# Estimates from a network trained on simulations for materials that may not exist (not first-principles results)

Within ML-DFT-r2SCAN, Nd3FeGaSe7 in P63 is found to have a static dielectric constant of 18.8.
Ag$_{2}$ZnF$_{8}$ in P2$_{1}$/c was studied in ML-DFT-r2SCAN, where its static dielectric constant equals 5.95.
Within ML-r2SCAN+U and HSE06, Cu$_{2}$MgV$_{2}$O$_{8}$ in P-1 is found to have a static dielectric constant of 9.3.
Within ML-r2SCAN0, Nd$_{2}$Hf$_{3}$O$_{9}$ in P222$_{1}$ is found to have a static dielectric constant of 21.2.
Within ML-r2SCAN+rVV10, Ca(ClO4)2·4H2O in P-1 is found to have a static dielectric constant of 5.15.
Within ML-r2SCAN, with HSE06's ε∞, Ag$_{3}$VO$_{6}$ in Cmc2$_{1}$ is found to have a static dielectric constant of 13.6.
Ba$_{2}$PbBi$_{2}$Si$_{3}$O$_{12}$ in P-1 was studied in ML-DFT-r2SCAN, where its static dielectric constant equals 16.7.
Within ML-r2SCANh, Be$_{3}$MnSe$_{4}$ in P2 is found to have a static dielectric constant of 7.8.
K4Cu2Te2S in I-42m was studied in ML-r2SCAN and r2SCAN+rVV10, where its static dielectric constant equals 7.3.
Within ML-DFT-r2SCAN, K$_{2}$VO$_{2}$(PO$_{4}$) in Pnma is found to have a static dielectric constant of 7.2.
CsPdCl$_{3}$ in Ibam was studied in ML-r2SCAN and r2SCAN+rVV10, where its static dielectric constant equals 5.28.
Sr7H12Cl2 in P-6 was studied in ML-DFT-r2SCAN, where its static dielectric constant equals 9.4.
Cs$_{5}$RbBi$_{2}$ in P-6m2 was studied in ML-r2SCAN and r2SCAN+rVV10, where its static dielectric constant equals 12.8.
Li$_{2}$NpMnSiS$_{6}$ in C2/c was studied in ML-DFT-r2SCAN, where its static dielectric constant equals 15.4.
Within ML-DFT-r2SCAN, GdAg$_{2}$P$_{5}$O$_{14}$ in Pbcm is found to have a static dielectric constant of 7.0.
Within ML-DFT-r2SCAN, BaSrZnN$_{2}$ in I4mm is found to have a static dielectric constant of 23.8.
Within ML-r2SCAN and r2SCAN+rVV10, BaCuSi$_{2}$BS$_{7}$ in P1 is found to have a static dielectric constant of 9.3.
Ti4Ta2O13 in P2/m was studied in ML-r2SCANh, where its static dielectric constant equals 115.
Within ML-DFT-r2SCAN, Cs$_{2}$Pt(CN)$_{4}$ in Imma is found to have a static dielectric constant of 5.20.
GeSi2 in P42/ncm was studied in ML-DFT-r2SCAN, where its static dielectric constant equals 12.5.
Within ML-PBE0, Fr$_{2}$Rb$_{3}$KTa$_{2}$O$_{8}$ in P1 is found to have a static dielectric constant of 8.2.
CuCd$_{2}$GaS$_{4}$ in I-42m was studied in ML-r2SCANh, where its static dielectric constant equals 9.0.
Zr$_{3}$Ni$_{4}$Sb$_{2}$As$_{2}$ in I-42m was studied in ML-DFT-r2SCAN, where its static dielectric constant equals 21.7.
HfSn$_{3}$Bi$_{4}$O$_{14}$ in Fm-3m was studied in ML-DFT-r2SCAN, where its static dielectric constant equals 61.8.
Within ML-DFT-HSE06, Cs$_{2}$Hf$_{3}$Se$_{6}$(Se$_{2}$) in C2/m is found to have a static dielectric constant of 14.3.
Within ML-DFT-r2SCAN, CrGeO$_{5}$ in Pc is found to have a static dielectric constant of 12.1.
AlSb$_{3}$(MoO$_{4}$)$_{6}$ in R3 was studied in ML-DFT-r2SCAN, where its static dielectric constant equals 11.7.
Within ML-DFT-r2SCAN, MgBe2Zn2CdO6 in Cc is found to have a static dielectric constant of 8.9.
Within ML-r2SCAN and r2SCAN+rVV10, Sr$_{2}$B$_{2}$S$_{5}$ in P1 is found to have a static dielectric constant of 8.1.
Within ML-DFT-r2SCAN, Cu2Ga2TeSe3 in C2 is found to have a static dielectric constant of 12.4.
Within ML-DFT-r2SCAN, Li$_{2}$BeSiS$_{4}$ in I-4 is found to have a static dielectric constant of 6.9.
RbCdPO$_{4}$ in Pna2$_{1}$ was studied in ML-DFT-r2SCAN, where its static dielectric constant equals 6.9.